compound & space group & method & result \\
\hline
P213 PtAl(100)/Fm-3m MgO(100) interface, lattice match 2 & - & ML-r²SCAN+rVV10 & smallest cross-interface atomic separation 1.9 Å \\
Zr3Sb & #11 & ML-DFT-r2SCAN & D(EF) 0.8 per eV per atom \\
KRu4Ga2Al3 & #129 & ML-r²SCAN+rVV10 & DOS at EF with SOC 0.57 per eV per atom \\
CdPtF6 & #12 & ML-DFT-r2SCAN & cohesive energy with SOC 3.4 eV per atom \\
LaAl2In5As10Ir3 & #129 & ML-DFT-r2SCAN & net magnetization 0.00 Bohr magnetons per atom \\
ordered Hf0.5Ti0.5PtIrAl & #160 & ML-DFT-r2SCAN & universal anisotropy factor AU 0.5 \\
Ca2AgPt & #26 & ML-DFT-r2SCAN & ħω_p,min 3.4 eV \\
Pd5Mo3 & #51 & ML-DFT-r2SCAN & D(EF) 0.7 per eV per atom \\